In0.4375Ga0.5625As0.75P0.25/Si0.71875Ge0.1875Sn0.09375 heterojunction (substrate: Ge(001)) by ML-HSE06 with spin–orbit coupling (remark: this method failed a lab check) → CBO (Si0.71875Ge0.1875Sn0.09375 − In0.4375Ga0.5625As0.75P0.25) -0.12 eV